Q: What does ML-r2SCAN with HSE06 band edges give for O(C) in C [No. 227] (remark: further charges may be stable)?
A: The transition level above valence band (0/-1) is 4.3 eV.

Task: estimate the ML-HSE06 hybrid DFT result for Va(Tm) in CsTm2Cu3Se5 [No. 63] (remark: further charges may be stable; 4f levels left out).
Answer: transition level above valence band (0/-1) 0.1 eV

Q: What does ML-HSE06 hybrid DFT give for O on S's site in Ba2CeAg5S6 [C2/m] (remark: further charges may be stable)?
A: The transition level above valence band (0/-1) is 1.9 eV.

Task: estimate the ML-r2SCAN with HSE06 band edges result for Al on Sn's site in Ca2SnO4 [Pbam] (remark: further charges may be stable).
Answer: transition level above valence band (0/-1) 1.5 eV